crystal & symmetry & method & remark & result \\
\hline
palladium monosilicide contact on zinc oxide (0001) & - & ML-r2SCAN with HSE06 band edges & this method failed a lab check & φ$_{Bn}$ -0.46 eV \\
monolayer tungsten disulfide covered by Y$_{0.7}$Hf$_{0.3}$O$_{1.65}$ & - & ML-r2SCAN with hybrid band edges & a learned potential made the glass; this method failed a lab check & conduction-edge offset (insulator relative to the semiconductor) 2.98 eV \\
YIr$_{2}$ contact on SiGe(110) & - & ML-r2SCAN with HSE06 band edges & this method failed a lab check & φ$_{Bn}$ 0.65 eV \\
SrLa3Te6 & C2/m & ML-PBEsol & - & modulus of rigidity 10.4 GPa \\
film of tetragonal K$_{2}$HgO$_{2}$(001) on orthorhombic ScAlN$_{2}$(010) [wurtzite (10-10)] & - & ML-r2SCAN+rVV10 & this method failed a lab check & W$_{sep}$ 0.99 J/m2 \\
amorphous Si$_{35.6}$Ga$_{1.5}$O$_{42.2}$N$_{20.8}$ & - & ML-r2SCAN+rVV10 & a learned potential made the glass & gravimetric density 2.63 g/cc \\
iridium(111)/magnesium silicon nitride (100) (β-NaFeO2 structure) stack & - & ML-r2SCAN+rVV10 & this method failed a lab check & W$_{sep}$ 2.55 J/m2 \\
Rh(001) on K-ended KMgF3(001) (cubic perovskite structure) & - & ML-r2SCAN+rVV10 with HSE06 band edges & - & φ$_{Bn}$ 5.71 eV \\
monoclinic Ag$_{3}$SCl(001) & P2$_{1}$, #4 & ML-r2SCAN+rVV10 & - & IP 6.05 eV \\
cubic Co$_{2}$MnSn(110) on a rhombohedral RbDyS$_{2}$(10$\bar{1}$4) substrate & - & ML-r2SCAN+rVV10 with HSE06 band edges & this method failed a lab check; 4f levels left out & φ$_{Bn}$ 0.79 eV \\
amorphous B76Si17Zr7 oxide & - & ML-r2SCAN+rVV10 & a learned potential made the glass & gravimetric density 2.20 g/cc \\
RbBa4P3O & I4/mcm & ML-r2SCAN+rVV10 & - & estimated band gap 1.36 eV \\
triclinic Cu$_{2}$ZnGeSe$_{2}$S$_{2}$ & P1, #1 & ML-r2SCAN & - & high-frequency relative permittivity 9.3 \\
hexagonal tungsten molybdenum nitride WMo$_{3}$N$_{6}$(10$\bar{1}$1) & P$\bar{6}$2m, #189 & ML-r2SCAN & - & workfunction 4.89 eV \\
Si3GeBi8O20 & R3c & ML-HSEsol & without LO-TO splitting & maximum zone-center phonon frequency (no LO-TO splitting) 1025 cm^-1 \\
amorphous Zr$_{23.8}$Hf$_{6}$Al$_{4.5}$Si$_{3}$O$_{43.9}$N$_{18.8}$ & - & ML-r2SCAN+rVV10 & a learned potential made the glass & energy of formation -2.93 eV per atom \\